Surrogate-model predictions for materials that may not exist (not simulated directly).

Crystal	Method	Remark	Result
41TiO₂–32SiO₂–27HfO₂ glass (mol%)	ML-r2SCAN+rVV10	a learned potential made the glass	energy of formation ΔEf -3.28 eV per atom
77.3MgO–22.7Al₂O₃ glass (mol%)	ML-r2SCAN+rVV10	a learned potential made the glass	mass density 2.99 g/cm^3